Surrogate-model predictions

o-hafnium oxide (space group Pca2<sub>1</sub>), aluminum–oxygen defect pair (Al<sub>Hf</sub>–O<sub>i</sub>) / ML-estimated HSE06 (remark: shallow levels aren't counted) / trap level E<sub>t</sub> − E<sub>v</sub> (-3/-1) 2.59 eV
monoclinic zirconia, niobium–copper defect pair (Nb<sub>Zr</sub>–Cu<sub>i</sub>) / ML-estimated HSE06 / pair binding energy (Nb<sub>Zr</sub><sup>•</sup> + Cu<sub>i</sub><sup>•••</sup> → (Nb<sub>Zr</sub>–Cu<sub>i</sub>)<sup>••••</sup>, isolated defects minus complex) -0.3 eV
4H-silicon carbide (space group P6<sub>3</sub>mc), phosphorus–tin defect pair (P<sub>Si</sub>–Sn<sub>Si</sub>) / ML-predicted HSE06 / pair binding energy (P<sub>Si</sub><sup>•</sup> + Sn<sub>Si</sub><sup>×</sup> → (P<sub>Si</sub>–Sn<sub>Si</sub>)<sup>•</sup>, isolated defects minus complex) 0.03 eV
sapphire (alumina), gallium–sulfur defect pair (Ga<sub>Al</sub>–S<sub>O</sub>) / ML-predicted HSE06 (remark: shallow levels aren't counted) / trap level E<sub>t</sub> − E<sub>v</sub> (0/+2) 1.59 eV
aluminum nitride (AlN), silicon–sodium defect pair (Si<sub>Al</sub>–Na<sub>i</sub>) / ML-estimated HSE06 / pair binding energy (Si<sub>Al</sub>′ + Na<sub>i</sub><sup>•</sup> → (Si<sub>Al</sub>–Na<sub>i</sub>)<sup>×</sup>, isolated defects minus complex) 1.47 eV
alpha-quartz SiO2 (space group P3221), B on Si's site next to Ba on Si's site / ML-predicted HSE06 / pair binding energy (B<sub>Si</sub>′ + Ba<sub>Si</sub>′ → (B<sub>Si</sub>–Ba<sub>Si</sub>)′′, isolated defects minus complex) 0.8 eV
wurtzite GaN (space group P63mc), Mn on Ga's site next to Y on Ga's site / surrogate HSE06 / pair binding energy (Mn<sub>Ga</sub>′ + Y<sub>Ga</sub><sup>×</sup> → (Mn<sub>Ga</sub>–Y<sub>Ga</sub>)′, isolated defects minus complex) 0.08 eV